Estimated by a model fitted to DFT

Mg on B's site next to interstitial Co in h-BN (P63/mmc) was studied in estimated DFT-HSE06, where its binding energy (positive if they attract) (between neutral defects) equals 4.85 eV. Within surrogate DFT-HSE06, a defect pair of silver substituting for gallium and carbon substituting for gallium in CuAu-I ordered In0.5Ga0.5As (P-4m2) (alloy with ordered site occupancy) is found to have a binding energy (positive if they attract) (Ag_Ga(-2) + C_Ga(+1) → Ag_Ga–C_Ga(-1)) of 0.78 eV. A defect pair of germanium substituting for boron and silicon substituting for boron in cubic BAs (F-43m) was studied in ML-predicted DFT-HSE06, where its binding energy (positive if they attract) (between neutral defects) equals -0.35 eV. A defect pair of a fluorine interstitial and a phosphorus self-interstitial in zinc-blende InP was studied in estimated DFT-HSE06, where its binding energy (positive if they attract) (Fermi level at mid-gap) equals 0.84 eV. A defect pair of nitrogen substituting for oxygen and phosphorus substituting for oxygen in ordered Hf0.5Zr0.5O2 (Pc) (alloy with ordered site occupancy) was studied in ML-estimated DFT-HSE06, where its binding energy (positive if they attract) (N_O(-1) + P_O(+1) → N_O–P_O(0)) equals 1.25 eV. A defect pair of hafnium substituting for zinc and a cobalt interstitial in zinc-blende ZnTe was studied in ML-predicted DFT-HSE06, where its binding energy (positive if they attract) (between neutral defects) equals 0.44 eV. Within ML-predicted DFT-HSE06, a defect pair of a carbon interstitial and a manganese interstitial in zinc-blende CdTe is found to have a binding energy (positive if they attract) (Fermi level at the valence band's top) of -0.49 eV. Within ML-predicted DFT-HSE06, a defect pair of boron substituting for aluminum and a lithium interstitial in wurtzite AlN is found to have a binding energy (positive if they attract) (Fermi level at mid-gap) of 0.49 eV. Within ML-predicted DFT-HSE06, a defect pair of chlorine substituting for oxygen and gallium substituting for germanium in tetragonal GeO2 is found to have a binding energy (positive if they attract) (Fermi level at mid-gap) of 0.7 eV. Te on O's site next to Zr on Hf's site in monoclinic HfO2 (P21/c) was studied in ML-estimated DFT-HSE06, where its binding energy (positive if they attract) (Te_O(+4) + Zr_Hf(0) → Te_O–Zr_Hf(+4)) equals 0.18 eV. Within ML-estimated DFT-HSE06, a defect pair of cadmium substituting for aluminum and cadmium substituting for aluminum in alpha-Al2O3 is found to have a binding energy (positive if they attract) (Cd_Al(-1) + Cd_Al(-1) → Cd_Al–Cd_Al(-2)) of -0.48 eV. Fe on Zn's site next to Na on Zn's site in wurtzite ZnO (P63mc) was studied in ML-estimated DFT-HSE06, where its binding energy (positive if they attract) (between neutral defects) equals 2.42 eV. A defect pair of gallium substituting for carbon and a vanadium interstitial in 4H-SiC was studied in ML-DFT-HSE06, where its binding energy (positive if they attract) (Ga_C(0) + vanadium_i(+2) → Ga_C–vanadium_i(+2)) equals 1.82 eV. A defect pair of selenium substituting for oxygen and titanium substituting for scandium in cubic Sc2O3 (Ia-3) was studied in ML-DFT-HSE06, where its binding energy (positive if they attract) (between neutral defects) equals 0.55 eV. Within ML-estimated DFT-HSE06, Al on Si's site next to interstitial O in α-quartz SiO2 (P3221) is found to have a binding energy (positive if they attract) (Fermi level at mid-gap) of 0.21 eV. Within ML-DFT-HSE06, a defect pair of scandium substituting for lanthanum and silicon substituting for lanthanum in hexagonal La2O3 (P-3m1) is found to have a binding energy (positive if they attract) (between neutral defects) of 0.16 eV.